| crystal | space group | system | functional | site-exchange energy for two neighboring atoms [eV] |
|---|---|---|---|---|
| Cu3BiO6 | P4/mmm | paired Cu-on-Bi and Bi-on-Cu antisites, charge: 0 | ML-r2SCAN meta-GGA | 2.09 |
| BiNi3 | P6_3/mmc | paired Ni-on-Bi and Bi-on-Ni antisites, charge: 0 | ML-r2SCAN meta-GGA | 2.36 |
| LiSnSe2 | P-1 | paired Sn-on-Se and Se-on-Sn antisites, charge: 0 | ML-r2SCAN meta-GGA | 2.52 |
| silver tetrathiophosphate | Pmn2_1 | paired P-on-S and S-on-P antisites, charge: 0 | ML-r2SCAN meta-GGA | 3.75 |
| Cu2MnSe3 | Imm2 | Cu and Mn on each other's sites, charge: 0 | ML-r2SCAN+rVV10 | 0.13 |
| Hf9Zr3Ru2Rh4 | Pbca | Rh and Zr on each other's sites, charge: 0 | ML-r2SCAN meta-GGA | 1.60 |
| Ca2CoSi2O7 | P-42_1m | paired Co-on-Si and Si-on-Co antisites, charge: 0 | ML-r2SCAN+U | 2.07 |
| Zr2Co | P6_3/mmc | paired Co-on-Zr and Zr-on-Co antisites, charge: 0 | ML-r2SCAN meta-GGA | 2.04 |
| Li9Mn2Cr2O10 | P-1 | paired Li-on-Cr and Cr-on-Li antisites, charge: 0 | ML-r2SCAN+U | 1.23 |
| Y8MgCr7O28 | Fd-3m | Cr and Y on each other's sites, charge: 0 | ML-r2SCAN+U | 2.62 |
| V3Sb | Pm-3n | paired Sb-on-V and V-on-Sb antisites, charge: 0 | ML-r2SCAN meta-GGA | 3.05 |
| KIrTe3 | P2_1/m | paired Ir-on-Te and Te-on-Ir antisites, charge: 0 | ML-r2SCAN meta-GGA | 2.88 |
| V4Co2As | Fd-3m | paired Co-on-V and V-on-Co antisites, charge: 0 | ML-r2SCAN meta-GGA | 0.71 |
| La2Ni2In | C2/c | paired In-on-Ni and Ni-on-In antisites, charge: 0 | ML-r2SCAN meta-GGA | 1.12 |
| YCo3N4 | Pm-3m | paired Y-on-Co and Co-on-Y antisites, charge: 0 | ML-r2SCAN meta-GGA | 2.34 |
| Sr6Gd4Lu4S9O9 | R-3m | paired Sr-on-Lu and Lu-on-Sr antisites, charge: 0 | ML-r2SCAN meta-GGA | 1.20 |
| Sc4NbZnCo2 | Pmc2_1 | paired Co-on-Zn and Zn-on-Co antisites, charge: 0 | ML-r2SCAN meta-GGA | 0.02 |
| Pb3GeRh4 | P4/mmm | paired Pb-on-Ge and Ge-on-Pb antisites, charge: 0 | ML-r2SCAN+rVV10 | 0.23 |
| CaCo4B4 | C2/m | paired Ca-on-Co and Co-on-Ca antisites, charge: 0 | ML-r2SCAN meta-GGA | 4.67 |
| MnHf7 | Fm-3m | paired Hf-on-Mn and Mn-on-Hf antisites, charge: 0 | ML-r2SCAN meta-GGA | 0.25 |
| Cu2WS4 | I-42m | Cu and S on each other's sites, charge: 0 | ML-r2SCAN+rVV10 | 4.21 |
| ZnScAlO4 | Imma | Al and Sc on each other's sites, charge: 0 | ML-r2SCAN meta-GGA | -0.22 |
| NH4Ni(HCO2)3 | P2/c | paired Ni-on-H and H-on-Ni antisites, charge: 0 | ML-r2SCAN meta-GGA | 1.70 |
| ZnBe2N2 | R-3m | paired Zn-on-N and N-on-Zn antisites, charge: 0 | ML-r2SCAN meta-GGA | 7.25 |
| NiPt4Te8 | P-3m1 | paired Ni-on-Pt and Pt-on-Ni antisites, charge: 0 | ML-r2SCAN meta-GGA | 0.28 |
| Ba2VO4 | Pnma | paired V-on-Ba and Ba-on-V antisites, charge: 0 | ML-r2SCAN meta-GGA | 5.02 |
| Er4Pd2N | I41/amd | Pd and Er on each other's sites, charge: 0 | ML-r2SCAN meta-GGA | 3.36 |
| YAg6Al2 | P4/mmm | paired Ag-on-Y and Y-on-Ag antisites, charge: 0 | ML-r2SCAN meta-GGA | 1.69 |
| Y4BSeS2 | I-4m2 | paired B-on-S and S-on-B antisites, charge: 0 | ML-r2SCAN+rVV10 | 2.15 |
| PtIn2 | Fm-3m | In and Pt on each other's sites, charge: 0 | ML-r2SCAN meta-GGA | 2.65 |
| BaLaCo4As4 | P4/mmm | paired Ba-on-Co and Co-on-Ba antisites, charge: 0 | ML-r2SCAN meta-GGA | 5.23 |
| TiP2 | C2/c | Ti and P on each other's sites, charge: 0 | ML-r2SCAN meta-GGA | 3.89 |